Neural-network predictions for real and hypothetical materials.

ML-DFT-r2SCAN gives largely disordered HfY on a ZrO₂ substrate (remark: a learned potential made the glass) a work of separation W_sep without relaxation of 5.01 J/m². ML-r2SCAN+rVV10 gives Pbcn MgNb2O6(100) on Pnma NdGaO3(001), fit 2 (remark: this method failed a lab check) an interfacial work of separation of 1.56 J/m². ML-r2SCAN+U+rVV10 gives HfMgBr6 (P-31m) (at 300 K) an isotopically pure lattice thermal conductivity of 1.37 W m⁻¹ K⁻¹. ML-DFT-r2SCAN predicts that the (111̄) facet of manganese tellurite (MnTeO₃) (P1̄) has a valence band maximum below the vacuum level of 4.82 eV. ML-DFT-r2SCAN gives ScCu on a Si(111) substrate an interfacial energy of -0.55 J/m². ML-r2SCAN+rVV10 gives the single-layer TiS₃/Td-MoTe₂ interface an ideal work of separation (unrelaxed) of 0.32 J/m². ML-DFT-r2SCAN gives ScCoPt (Cm) a ΔHf of -0.72 eV/atom. ML-r2SCAN+rVV10 with HSE06 band edges gives a vacancy on the phosphorus sublattice in Al₂MgGeP₄ (I4̄) (remark: further charges may be stable) a (-/0) thermodynamic transition level above the valence band edge of 1.37 eV. ML-r2SCAN+rVV10 gives amorphous Si65Y18Ca17 oxide (remark: a learned potential made the glass) a density of 3.03 g/cc. ML-r2SCAN+rVV10 gives amorphous Sb16S71Te13 (remark: a learned potential made the glass) a Young modulus of 15.5 GPa. ML-r2SCAN+rVV10 with HSE06 band edges predicts that Im-3m Ta(110) on P42/mnm FeF2(110) (remark: this method failed a lab check) has an n-SBH of 2.16 eV. ML-DFT-r2SCAN predicts that magnesium zirconium ruthenium nitride (Mg₃Zr₂₀Ru₂N₂₀) (I4₁/amd) has an average linear thermal expansivity at T = 300 K of 7.2 ×10⁻⁶ K⁻¹. ML-r2SCAN+rVV10 predicts that a film of CoAl(110) on Hf-ended SrHfO₃(101) (remark: this method failed a lab check) has an interfacial work of separation of 1.58 J/m². ML-r2SCAN+rVV10 with HSE06 band edges predicts that a film of Sn(100) on WO₃(1̄01) has an n-SBH of 0.00 eV. ML-DFT-r2SCAN predicts that HfC on an InP(001) substrate has an interfacial energy of 0.62 J/m². ML-DFT-r2SCAN predicts that the (201̄) facet of strontium silver chromium selenide (SrAgCrSe₃) (P2₁/m) has a surface formation energy of 0.49 J/m². an ML model of the study of a defect (r2SCAN+rVV10, against HSE06's band edges) predicts that a vanadium atom occupying an indium lattice site in β-thallium indium disulfide (remark: further charges may be stable) has an E_f(defect) at EF = (EV + EC)/2 for the most favorable chemical potentials of 0.55 eV. ML-r2SCAN+rVV10 predicts that HfRu(100)/BaB₂Se₆(001) (remark: this method failed a lab check) has an interfacial work of separation of 2.79 J/m². ML-r2SCAN+rVV10 predicts that P63/mcm Nb5N6(0001) on Fm-3m TbN(100) (remark: this method failed a lab check) has an interfacial work of separation of 1.95 J/m². ML-r2SCAN+rVV10 with HSE06 band edges gives Cr(110) on Zr-ended SrZrO3(101) (orthorhombic perovskite structure) an n-SBH of 1.47 eV. ML-DFT-r2SCAN gives Pd6Sb2P (P-62m) a Drude plasma frequency of 4.35 eV. ML-DFT-r2SCAN predicts that Tm2Zr2Ta4Fe4Sn5C4 (P4/mmm) has a Drude plasma frequency of 2.20 eV. ML-DFT-r2SCAN predicts that the (112̄0) facet of magnesium ruthenium iridium oxide (MgRuIrO₆) (P3̄1c) has a surface formation energy of 1.21 J/m². ML-DFT-r2SCAN gives La₀.₄₄Al₀.₃₉Mg₀.₁₇Ox glass (remark: a learned potential made the glass) an ε(0) of 16.7.